Estimated by a model fitted to DFT

α-quartz SiO2 (P3221), As on Si's site next to Te on O's site by surrogate HSE06 -> pairing energy for (As_Si–Te_O)²⁺ from As_Si⁺ + Te_O⁺ (positive means attraction) -0.15 eV
theta-Al₂O₃ (C2/m), complex formed by aluminum-site molybdenum and oxygen-site selenium by ML-predicted HSE06 -> pairing energy for (Mo_Al–Se_O)⁻ from Mo_Al⁻ + Se_O⁰ (positive means attraction) 0.82 eV
GaSb, complex formed by antimony-site selenium and an antimony vacancy by ML-estimated HSE06 -> pairing energy for neutral pair from neutral constituents (positive means attraction) 1.05 eV
2H-WS₂, complex formed by tungsten-site tin and tungsten-site titanium by estimated HSE06 -> pairing energy for (Sn_W–Ti_W)³⁻ from Sn_W²⁻ + Ti_W⁻ (positive means attraction) -0.82 eV
GaAs, complex formed by gallium-site phosphorus and the beryllium interstitial by ML-HSE06 -> pairing energy for EF at midgap (positive means attraction) 0.64 eV
monoclinic HfO₂, complex formed by oxygen-site selenium and hafnium-site strontium by estimated HSE06 -> pairing energy for Fermi level at the host's own trapped hole's level (positive means attraction) 0.58 eV
2H-WSe2 (P63/mmc), Be on W's site next to Sc on W's site by ML-predicted HSE06 -> pairing energy for (Be_W–Sc_W)²⁻ from Be_W⁻ + Sc_W⁻ (positive means attraction) 0.59 eV
hexagonal La₂O₃, complex formed by the hydrogen interstitial and the manganese interstitial by ML-estimated HSE06 (remark: shallow levels aren't counted) -> charge-state transition level (5+/4+) referenced to the VBM 1.28 eV
wurtzite BeO, complex formed by beryllium-site calcium and antisite oxygen on the beryllium sublattice by ML-predicted HSE06 -> pairing energy for neutral pair from neutral constituents (positive means attraction) 1.44 eV
Si, complex formed by the chromium interstitial and the iron interstitial by surrogate HSE06 -> pairing energy for (Crᵢ–Feᵢ)⁺ from Crᵢ⁺ + Feᵢ⁰ (positive means attraction) 0.45 eV
GaP, complex formed by gallium-site silicon and the sodium interstitial by ML-predicted HSE06 -> pairing energy for (Si_Ga–Naᵢ)⁰ from Si_Ga⁺ + Naᵢ⁺ + 2 e⁻ (positive means attraction) -0.09 eV
BN (P63/mmc), Ru migration by the interstitial mechanism, hexagonal, charge 0 by ML-predicted HSE06 -> migration barrier 0.3 eV
rhombohedral LaAlO3 (R-3c), Ca on Al's site next to Zn on La's site by ML-predicted HSE06 (remark: shallow levels aren't counted) -> charge-state transition level (−/2−) referenced to the VBM 1.05 eV
zinc blende BAs, migration of the La_B–V_B pair, 1- charge state by surrogate HSE06 -> migration barrier 3.96 eV
anatase TiO2 (I41/amd), Li on Ti's site next to interstitial F by surrogate HSE06 -> pairing energy for neutral pair from neutral constituents (positive means attraction) 1.31 eV
4H-SiC (P6₃mc), complex formed by a native carbon interstitial and the vanadium interstitial by ML-estimated HSE06 -> pairing energy for (Cᵢ–vanadiumᵢ)⁺ from Cᵢ⁰ + vanadiumᵢ⁺ (positive means attraction) 3.11 eV
monoclinic Ga₂O₃, complex formed by gallium-site calcium and gallium-site scandium by ML-HSE06 -> pairing energy for (Ca_Ga–Sc_Ga)⁻ from Ca_Ga⁻ + Sc_Ga⁰ (positive means attraction) 0.05 eV
molybdenite (MoS₂) (P6₃/mmc), complex formed by molybdenum-site potassium and molybdenum-site magnesium by ML-HSE06 (remark: shallow levels aren't counted) -> charge-state transition level (−/2−) referenced to the VBM 0.8 eV
cubic Y₂O₃, complex formed by yttrium-site aluminum and yttrium-site strontium by ML-estimated HSE06 (remark: shallow levels aren't counted) -> charge-state transition level (−/2−) under the CBM 0.02 eV
β-Si₃N₄, scandium interstitial migration, 3+ charge state by ML-estimated r2SCAN -> migration barrier 0.36 eV
orthorhombic Si₂N₂O (Cmc2₁), complex formed by silicon-site carbon and the potassium interstitial by ML-predicted HSE06 -> pairing energy for (C_Si–Kᵢ)⁺ from C_Si⁰ + Kᵢ⁺ (positive means attraction) 0.52 eV
diamond (C), complex formed by a chlorine substitutional and the chromium interstitial by ML-HSE06 (remark: shallow levels aren't counted) -> charge-state transition level (0/−) referenced to the VBM 3.85 eV
AlAs, complex formed by an aluminum vacancy and the hydrogen interstitial by surrogate HSE06 (remark: shallow levels aren't counted) -> charge-state transition level (+/0) referenced to the VBM 0.21 eV
rutile SnO2 (P42/mnm), Ga on Sn's site next to W on Sn's site by surrogate HSE06 (remark: shallow levels aren't counted) -> charge-state transition level (+/0) referenced to the VBM 2.7 eV